These calculated values have been blurred a little, so none is exact

With approximate HSE06, we obtain for Mg on Al's site next to N on O's site in α-Al2O3 (space group R-3c) a binding energy of the complex (energy released on pairing) for neutral defects of 1.21 eV.

With approximate HSE06, we obtain for the C–N complex (C_Si–N_O) in α-quartz silicon(IV) oxide (space group P3_221, #154) (remark: the host may rearrange around C_Si–N_O(+1)) a binding energy of the complex (energy released on pairing) for C_Si^× + N_O^• ⇌ (C_Si-N_O)^• of 1.8 eV.

With approximate HSE06, we obtain for the Al–Al complex (Al_B–Al_B) in h-boron nitride (space group P6_3/mmc, #194) (remark: Al_B–Al_B(-1) has rearranged away from the named sites) a binding energy of the complex (energy released on pairing) for Al_B′ + Al_B^× ⇌ (Al_B-Al_B)′ of 0.86 eV.

Calculations on the Si–vacancy complex (Si_Hf–V_O) in zircon-type hafnium(IV) silicate with approximate HSE06 yield a binding energy of the complex (energy released on pairing) for Si_Hf′ + V_O^× ⇌ (Si_Hf-V_O)′ of 1.46 eV.

Calculations on the Y–vacancy complex (Y_Sn–V_O) in α-tin(II) oxide (space group P4/nmm, #129) with approximate HSE06 (remark: Y_Sn–v_O(+1) has rearranged away from the named sites) yield a binding energy of the complex (energy released on pairing) for Y_Sn^• + V_O^× ⇌ (Y_Sn-V_O)^• of -0.13 eV.

Calculations on the N–Ni complex (N_Si–Ni_i) in diamond cubic elemental silicon (space group Fd-3m, #227) with approximate HSE06 yield a binding energy of the complex (energy released on pairing) for N_Si^• + Ni_i^× ⇌ (N_Si-Ni_i)^• of 0.32 eV.

With approximate HSE06, we obtain for the Ga–Hf complex (Ga_In–Hf_In) in bixbyite diindium trioxide (space group Ia-3, #206) a binding energy of the complex (energy released on pairing) for n-type limit, EF = Ec of -0.05 eV.

With approximate HSE06, we obtain for the Cd–F complex (Cd_Ga–F_i) in wurtzite gallium mononitride (space group P6_3mc, #186) (remark: Cd_Ga–F_i(+1) can rearrange into a lower defect; Cd_Ga–F_i can rearrange into a lower defect; F_i can rearrange into a lower defect) a binding energy of the complex (energy released on pairing) for Cd_Ga^× + F_i^• ⇌ (Cd_Ga-F_i)^• of 0.45 eV.

With approximate HSE06, we obtain for the C–Si complex (C_O–Si_Zr) in baddeleyite (zirconium(IV) oxide) a binding energy of the complex (energy released on pairing) for C_O′′ + Si_Zr^× ⇌ (C_O-Si_Zr)′′ of 1.04 eV.

With approximate HSE06, we obtain for the C–Li complex (C_O–Li_i) in baddeleyite-type hafnium(IV) oxide a binding energy of the complex (energy released on pairing) for C_O^× + Li_i^• ⇌ (C_O-Li_i)^• of 0.83 eV.

With approximate HSE06, we obtain for the F–O complex (F_i–O_i) in 4H-carborundum a binding energy of the complex (energy released on pairing) for F_i′ + O_i^× ⇌ (F_i-O_i)′ of 1.3 eV.

Calculations on the P–H complex (P_C–H_i) in cubic diamond (carbon) with approximate HSE06 yield a binding energy of the complex (energy released on pairing) for P_C^• + H_i^× ⇌ (P_C-H_i)^• of -0.41 eV.

With approximate HSE06, we obtain for the N–vacancy complex (N_O–V_Zn) in indium gallium zinc oxide (space group P2/m, #10) (ordered alloy structure) (remark: N_O–v_Zn can rearrange into a lower defect) a binding energy of the complex (energy released on pairing) for N_O^× + V_Zn′′ ⇌ (N_O-V_Zn)′′ of 0.46 eV.

With approximate HSE06, we obtain for the P–H complex (P_Si–H_i) in zircon (ZrSiO4) a binding energy of the complex (energy released on pairing) for P_Si^• + H_i′ ⇌ (P_Si-H_i)^× of 0.18 eV.

Calculations on P on Ge's site next to Sn on Ge's site in zinc-blende SiGe (space group F-43m) (an ordered alloy) with approximate HSE06 (remark: P_Ge–Sn_Ge(+1) can rearrange into a lower defect; Sn_Ge(0) can rearrange into a lower defect) yield a binding energy of the complex (energy released on pairing) for n-type limit, EF = Ec of -0.35 eV.

With approximate HSE06, we obtain for the B–S complex (B_Ge–S_Ge) in diamond-cubic germanium a binding energy of the complex (energy released on pairing) for EF = Ev + Eg/2 of 0.33 eV.